Learned estimates of DFT results (not first-principles results).

With ML-r²SCAN, we obtain for Sc2Mg6Au (C2/m) a lowest volume plasmon energy E_p of 11.5 eV.
Calculations on Lu11O24Y5 (C2, #5) with ML-r²SCAN yield a polaron binding energy E_pol (electron) of 131 meV.